Estimates, from a fitted model

ML-estimated refractive index:
NaSm(SiO₃)₂ (C2/c) 1.7
Rb₂Cu₂S₃O₁₂ 1.6
LuNdO₃ 2.1
HgHBrO4 1.8
Cu₆Pb₆SeO₁₇ 2.4
Na₂CdP₂H₂O₆ (Pnma) 1.6
Hf₃In₄O₁₂ 2.1
Sr2.8H1.2N4 2.4